Estimated by a model fitted to DFT

rhombohedral KYS2(10-11) on a rhombohedral Ge4As2Te7(0001) substrate | ML-estimated r²SCAN+rVV10 | interfacial work of separation 0.23 J/m^2